Machine-learning estimates, not calculations

crystal  theory  remark  ideal work of separation [J/m2]
body-centered cubic tantalum(100) on cubic cesium chloride (110)  ML-predicted r2SCAN+rVV10  this method failed a lab check: work of separation  0.54
tetragonal Th2N2Te(101) on rhombohedral KTbS2(0001)  ML-predicted r2SCAN+rVV10  -  0.95
orthorhombic palladium monosilicide (011) on orthorhombic tin monosulfide (100)  ML-predicted r2SCAN+rVV10  this method failed a lab check: work of separation  0.82
Im-3m Mo(110) on I-42m Cu2HgSiTe4(001)  ML-predicted r2SCAN+rVV10  this method failed a lab check: work of separation  2.54
cubic SrMg(100) on tetragonal tantalum phosphide (001)  ML-predicted r2SCAN+rVV10  -  2.85
tetragonal titanium trialuminide (001) on hexagonal beryllium(10-10)  ML-predicted r2SCAN+rVV10  -  3.36
cubic germanium(110) on orthorhombic Ge2ON2(110)  ML-predicted r2SCAN+rVV10  -  1.57
rhombohedral MgB9N(10-11) on tetragonal KAgO(110)  ML-predicted r2SCAN+rVV10  -  1.67
cubic LaPt2(100) on cubic lead sulfide (100)  ML-predicted r2SCAN+rVV10  this method failed a lab check: work of separation  1.45
hexagonal tantalum disilicide (0001) on hexagonal magnesium(0001)  ML-predicted r2SCAN+rVV10  -  2.15
Pm-3m ScPd3(100) on P4/mmm FePt(001)  ML-predicted r2SCAN+rVV10  -  4.5
P4/nmm BiOI(001) on C2/c LiTa3O8(110)  ML-predicted r2SCAN+rVV10  -  0.14
P-31c Ti3O(0001) on P63mc AlN(10-10)  ML-predicted r2SCAN+rVV10  this method failed a lab check: work of separation  3.6
F-43m NiMnSb(111) on P-31m SrSb2O6(11-20)  ML-predicted r2SCAN+rVV10  this method failed a lab check: work of separation  3.14
orthorhombic Ti3B4(001) on tetragonal tellurium dioxide (101)  ML-predicted r2SCAN+rVV10  this method failed a lab check: work of separation  3.38
hexagonal vanadium aluminum carbide (10-10) on t-ZrO2(100)  ML-predicted r2SCAN+rVV10  this method failed a lab check: work of separation  1.11
P63/mmc Zr3Al3C5(0001) on Fd-3m ZnGa2O4(111)  ML-predicted r2SCAN+rVV10  this method failed a lab check: work of separation  2.62
hexagonal titanium(10-11) on tetragonal Hf3Te2(001)  ML-predicted r2SCAN+rVV10  -  1.93
gallium(010) bonded to barium oxide (001)  ML-predicted r2SCAN+rVV10  this method failed a lab check: a work of adhesion's change between two substrates  0.97
monoclinic Ir4Si5(001) on monoclinic molybdenum ditelluride (001)  ML-predicted r2SCAN+rVV10  -  1.32
hexagonal Ti3Se4(10-10) on full-Heusler Co2FeSi(111)  ML-predicted r2SCAN+rVV10  -  2.47
Cu3Au-type NbIr3(100) on cubic lanthanum monoselenide (100)  ML-predicted r2SCAN+rVV10  -  2.81
hexagonal Nb3Se4(10-10) on corundum-type chromia(01-12)  ML-predicted r2SCAN+rVV10  this method failed a lab check: work of separation  1.62
monoclinic Cu2SiSe3(010) on cubic magnesium germanide (110)  ML-predicted r2SCAN+rVV10  -  0.99